The following values are all machine-learning estimates of the named functional's results, rather than calculations or measurements. Some random noise has been added.

Turning to the Ag(001)/ZrO2(-111) (baddeleyite structure) boundary decorated with S impurities at 3.4e14 cm⁻² (remark: this method failed a lab check: a work of adhesion's change between two substrates), the estimated r2SCAN+rVV10 interfacial work of separation amounts to 0.5 J/m².
What does estimated r2SCAN give for the relaxed adhesion energy (work per area to split the interface, minimized over which surface keeps the impurity) of Sr(111) on Al-ended 211 MAX-type V2AlC(0001) with O at an areal density of 7.8 nm^-2 between them (remark: not checked against measurements)? 0.3 J/m².
Here the relaxed work of separation (cost per unit area of detaching the film, with the impurity on the more favourable face) for Fe(110) deposited over 1 ML of H on baddeleyite-type ZrO2(001) (remark: this method failed a lab check: a work of adhesion's change between two substrates) is given by estimated r2SCAN+rVV10 as 1.19 J/m2.
Entry for the Bi(0001)/bixbyite-type Sc2O3(110) junction incorporating 1/2 ML of N (remark: not checked against measurements): estimated r2SCAN work of separation (relaxed, with the impurity staying on whichever surface gives the lower energy) = about 0.0 J/m2.
The film-substrate work of separation (including relaxation, with the impurity remaining on the surface where it is more stable) for the interface between Al3Sc(111) and AlF3(01-12) (rhombohedral trifluoride structure) containing 9.0 atoms of C per square nanometre (remark: not checked against measurements), according to estimated r2SCAN, is about 1.0 J/m2.
We report the estimated r2SCAN+rVV10 relaxed separation work (lower of the values for leaving the impurity on the film or on the substrate) for β-silicon nitride-type Si3N4(0001) covered first with 1.0e15 H atoms per square centimetre and then with Re(0001) (remark: this method failed its lab check) as about 1.7 J/m2.
Based on estimated r2SCAN+rVV10, the interfacial work of separation (both surfaces relaxed, impurity retained by the one that binds it more strongly) for the interface between Ru(0001) and TiO2(110) (rutile structure) containing 13.1 atoms of F per square nanometre (remark: this method failed a lab check: a work of adhesion's change between two substrates) is estimated at 0.45 J/m².
As for the Sn(100)/B-ended ZrB2(0001) (aluminium diboride structure) boundary decorated with Mg at a coverage of 1/2 ML (remark: this method has passed no lab check, and failed one on pairs that react), the work of adhesion (energy per area to part the interface into relaxed surfaces, leaving the impurity where the energy is lower) with estimated r2SCAN+rVV10 comes out at 1.66 J/m2.
Question: For BaO-ended cubic perovskite-type BaZrO3(001) covered first with H at 1/2 monolayer coverage and then with Sr(001) (remark: not checked against measurements), what is the interfacial work of separation (both surfaces relaxed, impurity retained by the one that binds it more strongly) in estimated r2SCAN? Answer: about 0.6 J/m2.
In this work, the work of separation (relaxed separated slabs minus the joined interface, per unit area, with the impurity on its preferred side) for the Pt(111)/CeO2(111) (fluorite structure) stack with P at a coverage of 0.92 ML between the layers (remark: this method failed a lab check: a work of adhesion's change between two substrates) at the estimated r2SCAN+rVV10 level is about 1.01 J/m2.
Turning to Ir(111) bonded to Fe2P-type Pd2Si(11-21) with N at 0.88 monolayer coverage in between (remark: this method has passed no lab check, and failed one on pairs that react), the estimated r2SCAN+rVV10 relaxed work of separation (cost per unit area of detaching the film, with the impurity on the more favourable face) amounts to 1.05 J/m².
Q: What is the estimated r2SCAN relaxed adhesion energy (work per area to split the interface, minimized over which surface keeps the impurity) for CuPd(110) on tugarinovite-type WO2(100) with 4.5 atoms of H per square nanometre where the two meet (remark: not checked against measurements)? A: 1.0 J/m2.
Our estimated r2SCAN estimate of the impurity-modified work of separation for the Zr(0001)/La2O3(0001) (A-type sesquioxide structure) interface after the addition of 1.08 ML of Al (remark: not checked against measurements) is 1.4 J/m².
The relaxed separation work for an overlayer of Ag(111) on NiGe(111) (MnP structure) with N at a coverage of 0.45 ML at the buried interface (remark: not checked against measurements), according to estimated r2SCAN, is 1.0 J/m2.
The estimated r2SCAN result for the relaxed work of adhesion of the Au(001)-on-LiTaO3(10-10) (lithium niobate structure) interface carrying 12.8 atoms/nm² of Al (remark: not checked against measurements) is about 1.23 J/m2.
